Estimates, from a fitted model

ML-estimated band gap [electronvolts]:
Lu0.54Er0.46VO4 3.6
InSnPSe 0.65
SbO1.8S0.2 3.4
Tm0.2Pr1.8O3 4.4
Pr2Al0.01Fe0.99NdO6 2.3
NdScSnO4 (Pnma) 3.1
Ca2InSbO6 4.0
KZn2Br3 4.1
BiTeRh0.94Co0.06 0.15
Ga1.5Cu0.54S2.46 2.4
SrBrI 5.5
K2Li2GeO4 5.3
BaGd1.88Sc0.12O4 4.9
Zn0.0465Mg0.8835Te 3.3
Er3Co2AgS8 1.2
Ca2FeClO4 (Pbcm) 2.1
CsAg2PS4 3.0
InHMoO5 3.6
SrNi3Ge2SeO11 3.3
K2Si2Hg3S8 2.9
Pd3TeO6 1.3
Cs2Sn0.86In0.14I5.93 1.2
Sn3Bi4S12 1.2
Sr2CoSO6 3.5
BaSrSnO4 4.3
RbCuSiTe3 1.2
AsCu3O4 1.3
Mg0.7Mn0.3SiN2 4.3
Y1.5La0.5NiO4 3.4
LaVSe2O8 2.8
K2Mg2Zr2O7 5.2
Br3CuRb 1.7